Estimated by a model fitted to DFT

| formula | theory | remark | ideal work of separation [J m-2] |
|---|---|---|---|
| Co(100) [Fm-3m] grown on ScPd3(100) [Pm-3m] | ML-r2SCAN+rVV10 | - | 3.55 |
| Be(0001) [P6_3/mmc] grown on BiTi8O7(010) [Cmmm] | ML-r2SCAN+rVV10 | - | 1.78 |
| ZrSi2(010) [Cmcm] grown on Ca2Si(001) [Pnma] | ML-r2SCAN+rVV10 | this method failed a lab check: work of separation | 1.7 |
| Ta2Ni(110) [I4/mcm] grown on CdS(100) [F-43m] | ML-r2SCAN+rVV10 | this method failed a lab check: work of separation | 2.9 |
| Ti3SiC2(0001) [P6_3/mmc] grown on Ni3N(0001) [P6_322] | ML-r2SCAN+rVV10 | - | 5.71 |
| TiB2(10-12) [P6/mmm] grown on Ni3Si(100) [Pm-3m] | ML-r2SCAN+rVV10 | - | 4.98 |
| CuAu(101) [P4/mmm] grown on Cd(0001) [P6_3/mmc] | ML-r2SCAN+rVV10 | - | 1.8 |
| P63mc InN(10-10) on I41/amd ZrSiO4(100) | ML-r2SCAN+rVV10 | - | 0.93 |
| Fm-3m Ag(100) on Pm-3m VTc(110) | ML-r2SCAN+rVV10 | - | 3.04 |
| Fm-3m NbC(100) on P4/nmm PaAs2(001) | ML-r2SCAN+rVV10 | - | 1.11 |
| YH2(111) [Fm-3m] grown on CaMg2N2(0001) [P-3m1] | ML-r2SCAN+rVV10 | this method failed a lab check: work of separation | 1.32 |
| Zn(10-10) [P6_3/mmc] grown on V3B2(110) [P4/mbm] | ML-r2SCAN+rVV10 | - | 3.68 |
| RuAl(110) on Mo2N(001) (anti-anatase structure) | ML-r2SCAN+rVV10 | this method has passed no lab check, and failed one on pairs that react | 3.77 |
| ThGe(100) [Fm-3m] grown on Sb(01-15) [R-3m] | ML-r2SCAN+rVV10 | - | 1.09 |
| ThS2(001) [Pnma] grown on SrF2(111) [Fm-3m] | ML-r2SCAN+rVV10 | - | 0.89 |
| Rh(100) [Fm-3m] grown on LiPd(10-10) [P-6m2] | ML-r2SCAN+rVV10 | - | 3.87 |
| InTe(100) [Fm-3m] grown on YB12(110) [Fm-3m] | ML-r2SCAN+rVV10 | - | 1.44 |
| W(100) [Pm-3n] grown on ZrSi2(010) [Cmcm] | ML-r2SCAN+rVV10 | - | 5.59 |
| BaAg5(11-21) [P6/mmm] grown on TlCl(110) [Pm-3m] | ML-r2SCAN+rVV10 | this method failed a lab check: work of separation | 0.77 |
| TiSb2(110) [I4/mcm] grown on PtF4(010) [Fdd2] | ML-r2SCAN+rVV10 | this method failed a lab check: work of separation | 4.66 |
| Pnma TiSi(110) on Pm-3n Mo3Ge(100) | ML-r2SCAN+rVV10 | - | 4.42 |
| Rh2P(110) [Fm-3m] grown on Ba2PCl(10-14) [R-3m] | ML-r2SCAN+rVV10 | this method failed a lab check: work of separation | 1.33 |
| NbTe4(100) [P4/mcc] grown on MoC(11-20) [P-6m2] | ML-r2SCAN+rVV10 | - | 1.45 |
| LaOCl(001) [P4/nmm] grown on NaYS2(0001) [R-3m] | ML-r2SCAN+rVV10 | - | 0.24 |
| BaSnO3(110) [Pm-3m] grown on SrBiO3(010) [P2_1/c] | ML-r2SCAN+rVV10 | - | 2.4 |
| PrMg(110) [Pm-3m] grown on TiAl(101) [P4/mmm] | ML-r2SCAN+rVV10 | - | 2.23 |
| ThP(100) [Fm-3m] grown on Co3O4(100) [Fd-3m] | ML-r2SCAN+rVV10 | this method failed a lab check: work of separation | 4.62 |
| Im-3m Ta(110) on Fd-3m LaNi2(111) | ML-r2SCAN+rVV10 | - | 2.88 |
| CuZn(110) on LaInO3(001) (orthorhombic perovskite structure) | ML-r2SCAN+rVV10 | this method failed a lab check: a work of adhesion's change between two substrates | 1.38 |
| Os(10-11) [P6_3/mmc] grown on Rh2P(100) [Fm-3m] | ML-r2SCAN+rVV10 | - | 5.62 |
| CoPt(001) [P4/mmm] grown on Co2MnSi(111) [Fm-3m] | ML-r2SCAN+rVV10 | - | 4.65 |
| Mg-terminated KMgF3(001) covered by Ce(001) | ML-r2SCAN+rVV10 | this method failed a lab check: a work of adhesion's change between two substrates | 0.73 |